Approximate values: calculated results with some random noise added.

If approximate HSE06 is used for a vacant selenium site adjacent to a vacant selenium site in zinc-blende ZnSe (F-43m), the resulting complex binding energy for neutral defects (> 0 is attractive) is 0.33 eV.
The E_seg (bulk → site) obtained with approximate HSE06 with spin–orbit coupling for P for Si in plane 1 (site 1, with 3 Ti, 2 Ge and 1 Si as neighbours) at a contact of amorphous Ti0.62(Si,Ge)0.38 on Si0.5Ge0.5, sample 3 is about -1.4 eV.
Note that the approximate HSE06 complex binding energy for neutral defects (> 0 is attractive) for N on O's site next to N on O's site in monoclinic ZrO2 (P21/c) is 2.2 eV.
The vacancy formation energy (VFE) for diffusion of tantalum-site tungsten via tantalum vacancies in bcc elemental tantalum (Im-3m), according to approximate r2SCAN, is about 2.83 eV.
The approximate r2SCAN data give the E_seg (from bulk Si) for Na_i at the Si0.5Ge0.5/Si(110) heterointerface (incorporated dose: 0.6x10^14 at/cm2) (remark: the alloy is an ordered stand-in) as -0.3 eV.
For the Ga impurity occupying Si site 4 in the amorphous Ti0.50Si0.50 contact film on Si (sample 15, neighbouring atoms: 6 Ti and 2 Si), the E_seg (bulk → site) at the approximate r²SCAN (Ansatz, on VASP's structure) level of theory is about -1.08 eV.
Within approximate r²SCAN+rVV10, the work of interfacial separation for a Pt3Si(110)/La2SiO5(010) junction (remark: this method failed a lab check: work of separation) comes to about 1.38 J/m2.
This section concerns Be on B's site next to Be on B's site in h-BN (P63/mmc), whose complex binding energy for neutral defects (> 0 is attractive) in approximate HSE06 is about 1.18 eV.
Turning to VP(10-10) on top of Sr2NBr(10-11) (remark: this method failed a lab check: a barrier's change between two metals on one substrate), the approximate r²SCAN+rVV10 with HSE06 band edges p-type barrier height amounts to 0.75 eV.
With exchange and correlation described by approximate r2SCAN, the GB segregation free energy for Pd in hcp Co at 800 K is about -0.27 eV.
In the case of In0.1875Al0.8125As0.1875Sb0.8125/In0.4375Al0.5625Sb on In0.1875Ga0.8125Sb(001), the valence-band edge of the first layer above that of the second layer from approximate HSE06 with spin–orbit coupling is about -0.38 eV.
Approximate HSE06 predicts the metastable E(3+/2+) - E_VBM for S on O's site next to interstitial Li in monoclinic HfO2 (P21/c) (remark: a level of S_O–Li_i may be missing) to be about 2.5 eV.
We consider wide sample 1 of the contact of amorphous Ti0.50Si0.50 on silicon with Si replaced by B at plane 3, site 1 (4 Si neighbours), for which the approximate HSE06 (VASP, unrelaxed, spin: True) E_seg (bulk → site) is -1.03 eV.
System: boron at a substitutional site adjacent to nitrogen at a substitutional site in cubic diamond (carbon); functional: approximate HSE06; complex binding energy for p-type limit, EF = Ev (> 0 is attractive): 1.75 eV.
We report the approximate r2SCAN segregation energy at the most favorable site for Sr dissolved in Ni at 700 K as -2.39 eV.
For a system consisting of palladium hopping between interstitial positions in wurtzite aluminium nitride (P6_3mc, net charge 0), the approximate HSE06 2D migration barrier in the (0 0 1) plane is about 0.65 eV.
Checked the approximate HSE06 complex binding energy for neutral defects (> 0 is attractive) for a calcium-for-aluminum substitution adjacent to an interstitial hydrogen atom in wurtzite aluminium nitride (P6_3mc) and got about 4.39 eV.
